Machine-learning estimates, not calculations

Pm-3m TiRu(100) on P-6m2 MoP(10-11) by estimated r²SCAN+rVV10 => work of separation 4.67 J/m²
BaZrO₃(100)/LuNiSb(110) junction by estimated r²SCAN+rVV10 => work of separation 1.67 J/m²
Nb(110)/CdAs₂O₆(101̄0) junction by estimated r²SCAN+rVV10 (remark: this method failed a lab check: work of separation) => work of separation 4.76 J/m²
LaTe(100)/MgSb₂O₆(100) junction by estimated r²SCAN+rVV10 (remark: this method failed a lab check: work of separation) => work of separation 2.59 J/m²